Values estimated by a neural network

| formula | symmetry | theory | remark | result |
|---|---|---|---|---|
| CaYIn6Cu4 | R-3m | ML-r²SCAN | - | shear modulus 37.4 GPa |
| a-W86Sr14 | - | ML-r²SCAN | a learned potential made the glass; the modulus is about 15% above a fully relaxed glass's | Young's modulus 107 GPa |
| Ga0.5625In0.4375P/In0.625Ga0.375As0.75P0.25 heterojunction, (001) orientation, at the in-plane lattice constant of GaAs | - | ML-HSE06 + SOC | this method failed a lab check | hole barrier from the first layer into the second -0.55 eV |
| non-crystalline Al0.62Ba0.26Zr0.12O0.97N0.31 | - | ML-r²SCAN | a learned potential made the glass | static dielectric constant 12.3 |